Surrogate-model predictions

monoclinic O2Zr in P2_1/c, complex of Re on the Zr site and the Zr vacancy (Re_Zr–V_Zr) | ML-estimated HSE (remark: shallow levels aren't counted) | transition level above valence band (-3/-4): 4.54 eV
alpha-quartz GeO2 in P3_121, complex of P on the Ge site and Cr at an interstitial site (P_Ge–Cr_i) | ML-predicted HSE (remark: shallow levels aren't counted) | transition level above valence band (+3/+2): 2.3 eV